Machine-learning estimates, not calculations

{"formula": "Ta(110)/Ag2BaSnS4(001) junction", "xc": "estimated r2SCAN+rVV10", "remark": "this method failed a lab check: work of separation", "separation work [J/m^2]": 2.9}
{"formula": "CoAl(110) on top of BN(0001) (layered boron nitride type)", "xc": "estimated r2SCAN+rVV10", "remark": "this method failed its lab check", "ideal work of separation (W_sep) [J/m^2]": 0.2}
{"formula": "Pt(111)/TmN(100) junction", "xc": "estimated r2SCAN+rVV10", "remark": "this method failed a lab check: work of separation", "separation work [J/m^2]": 2.7}
{"formula": "CsICl2(10-11)/trigonal SiO2(10-10) junction", "xc": "estimated r2SCAN+rVV10", "separation work [J/m^2]": 1.1}
{"formula": "V8N(110)/Ba2ZnN2(001) junction", "xc": "estimated r2SCAN+rVV10", "remark": "this method failed a lab check: work of separation", "separation work [J/m^2]": 2.2}
{"formula": "YH2(111)/Hf3Si2(110) junction", "xc": "estimated r2SCAN+rVV10", "separation work [J/m^2]": 2.4}
{"formula": "Pnma SrNbO3(010) on Fd-3m MgCu2(100)", "xc": "estimated r2SCAN+rVV10", "separation work [J/m^2]": 1.8}
{"formula": "TiH2(101)/AgInSe2(103) junction", "xc": "estimated r2SCAN+rVV10", "remark": "this method failed a lab check: work of separation", "separation work [J/m^2]": 1}
{"formula": "Zr(0001)/YMg(111) junction", "xc": "estimated r2SCAN+rVV10", "separation work [J/m^2]": 2.5}
{"formula": "LiTl(110)/VB2(10-11) junction", "xc": "estimated r2SCAN+rVV10", "separation work [J/m^2]": 1.8}
{"formula": "Fm-3m Au(111) on Pna21 BeSiN2(010)", "xc": "estimated r2SCAN+rVV10", "remark": "this method failed a lab check: work of separation", "separation work [J/m^2]": 1.2}
{"formula": "Pnna BiNbO4(010) on I41/amd TiO2(101)", "xc": "estimated r2SCAN+rVV10", "separation work [J/m^2]": 0.4}
{"formula": "YGe3(021)/Y2C(0001) junction", "xc": "estimated r2SCAN+rVV10", "separation work [J/m^2]": 2.5}
{"formula": "Fm-3m TmN(100) on I41/a SrMoO4(001)", "xc": "estimated r2SCAN+rVV10", "separation work [J/m^2]": 0.7}
{"formula": "Pb(001) on top of ZrO2(210) (polar orthorhombic hafnia type)", "xc": "estimated r2SCAN+rVV10", "remark": "this method failed a lab check: a work of adhesion's change between two substrates", "ideal work of separation (W_sep) [J/m^2]": 0.5}
{"formula": "Ru5Si3(100)/Rh(111) junction", "xc": "estimated r2SCAN+rVV10", "separation work [J/m^2]": 4.6}